Surrogate-model predictions

{"compound": "monoclinic HfO2", "system": "Y substituting for Hf in the first coordination shell of the Li interstitial", "method": "surrogate HSE06", "remark": "shallow levels aren't counted", "ε(+1/0) − E_V [eV]": 0.28}
{"compound": "quartz (SiO2)", "space_group": "P3221", "system": "single Br atom replacing O in the first coordination shell of As at a site normally held by Si", "method": "ML-predicted HSE06", "remark": "shallow levels aren't counted", "E(+2/0) − E_VBM [eV]": 2.47}
{"compound": "hexagonal La2O3", "space_group": "P-3m1", "system": "Cl replacing an O atom next to a Mg atom occupying a La site", "method": "ML-estimated HSE06", "remark": "shallow levels aren't counted", "thermodynamic charge transition level (+2/0) from the valence band [eV]": 0.78}
{"compound": "silicon", "system": "complex of Pd at a Si site and a Ni atom at an interstitial site", "method": "ML-HSE06", "remark": "shallow levels aren't counted", "+1/0 thermodynamic level (from VBM) [eV]": 0.27}
{"compound": "2H-MoS2", "space_group": "P63/mmc", "system": "Sb occupying one Mo site immediately neighbouring N on the S sublattice", "method": "ML-estimated HSE06", "remark": "shallow levels aren't counted", "ε(0/-1) referenced to the valence band edge [eV]": 0.2}
{"compound": "α-Al2O3", "system": "one Cu atom in place of a host Al atom immediately neighbouring one Zn atom in place of a host Al atom", "method": "ML-predicted HSE06", "remark": "shallow levels aren't counted", "transition level above valence band (+1/0) [eV]": 0.61}
{"compound": "rutile SnO2", "system": "P on Sn's site next to interstitial F", "method": "ML-predicted HSE06", "remark": "shallow levels aren't counted", "transition level above valence band (+2/+1) [eV]": 0.01}
{"compound": "β-Si3N4", "system": "S_N-Fe_i pair", "method": "estimated HSE06", "remark": "shallow levels aren't counted", "thermodynamic 0/-1 level above the valence band [eV]": 4.22}